Rough figures, taken from calculations and perturbed at random.

In this work, the transition level above valence band (+2/+1) for a substitutional Al impurity at the Si site complexed with a substitutional N impurity at the O site in alpha-quartz SiO2 (P3_221) (remark: the host may rearrange around Al_Si–N_O(+2)) at the approximate r²SCAN level is 0.2 eV.
Evaluating the transition level above valence band (-1/-2) for a substitutional Be impurity at the Al site complexed with a substitutional Li impurity at the Al site in AlN with approximate r²SCAN gives about 1.4 eV.
Result for O on N's site next to O on N's site in Si2N2O (Cmc21) (remark: the host may rearrange around O_N–O_N(-1)), approximate r²SCAN level, transition level above valence band (-1/-2): 4.2 eV.
The approximate PBE0 data give the transition level above valence band (-4/-6) for a substitutional C impurity at the Al site complexed with a substitutional Ge impurity at the Al site in corundum (Al2O3) (remark: C_Al–Ge_Al(-4) can rearrange into a lower defect; C_Al–Ge_Al(-4) has rearranged away from the named sites; the host may rearrange around C_Al–Ge_Al(-4); C_Al–Ge_Al(-4) may not be converged; C_Al–Ge_Al(-6) has rearranged away from the named sites; some electrons of C_Al–Ge_Al(-6) may be the host's own; C_Al–Ge_Al(-6) may not be converged) as about 7.8 eV.
The value we adopt for the approximate HSE transition level above valence band (-1/-2) of a substitutional Na impurity at the Ca site complexed with a vacant F site in cubic CaF2 (Fm-3m) is 8.75 eV.
Here the transition level above valence band (-1/-2) for a substitutional Zn atom complexed with an interstitial C atom in Si (remark: Zn_Si–C_i can rearrange into a lower defect) is given by approximate r²SCAN as about 1.24 eV.
Density functional theory with approximate PBE0 puts the transition level above valence band (+4/+3) for a substitutional N impurity at the O site complexed with a substitutional Y impurity at the La site in A-type La2O3 (remark: the host may rearrange around N_O–Y_La(+4); the host may rearrange around N_O–Y_La(+3)) at 2.01 eV.
Using approximate r²SCAN, we find that the transition level above valence band (0/-1) for Al on Si's site next to a vacancy of N in Si2N2O (Cmc21) (remark: Al_Si–v_N can rearrange into a lower defect) is 3.56 eV.
Approximate HSE | a substitutional Ca impurity at the Hf site complexed with an interstitial Cu atom in monoclinic HfO2 (P2_1/c) | transition level above valence band (-1/-3) | about 4.67 eV
Our approximate HSE estimate of the transition level above valence band (+7/+5) for C on O's site next to Ta on Hf's site in HfO2 (Pca21) (remark: C_O–Ta_Hf(+7) may not be converged; the host may rearrange around C_O–Ta_Hf(+5)) is 1.67 eV.
Density functional theory with approximate HSE puts the transition level above valence band (+6/+4) for a substitutional N impurity at the O site complexed with a vacant O site in cubic Sc2O3 (Ia-3) (remark: N_O–v_O(+6) may not be converged) at 0.89 eV.
Density functional theory with approximate HSE puts the transition level above valence band (+1/0) for Ge on Si's site next to Sc on Si's site in 4H-SiC (P63mc) (remark: at or just beyond a band edge in HSE06) at about 0.45 eV.
The table lists the approximate PBE0 transition level above valence band (+3/+1) for a substitutional S impurity at the O site complexed with a substitutional Si impurity at the Ga site in monoclinic Ga2O3 as about 1.53 eV.
